AgBi2Se3F [P21/m] was studied in ML-r2SCAN+rVV10 and r2SCAN, where its electron polaron mass equals 0.360 m_e.